1. Ag4ZnSi2S7 in Cc, No. 9, silicon-site nitrogen (N_Si): ML-DFT-HSE06 (remark: further charges may be stable) transition level above valence band (+1/0) 0.50 eV
2. Co2Fe4O9 in Pbam, No. 55, cobalt-site vanadium: ML-DFT-HSE06 (remark: further charges may be stable) transition level above valence band (+1/0) 2.06 eV